Formula; Space group; Functional; Imaginary part of the interband dielectric function at 5 eV
La₄Ni₂InZr₄; C2/m; ML-r²SCAN; 6.8